# Surrogate-model predictions for possibly hypothetical materials (not first-principles results)

Task: estimate the ML-r2SCAN+rVV10 result for V2MoO8(010) [Cmm2] on BaZnF4(010) [Cmc21] (remark: this method failed a lab check).
Answer: W_sep 0.56 J m-2

Task: estimate the ML-r²SCAN result for the NbN/Si(111) interface.
Answer: specific interface energy γi 0.42 J m-2